Q: What does ML-DFT-HSE06 give for Cs2CdBeCl6 in Fm-3m?
A: The predicted band gap E_g is 4.05 eV.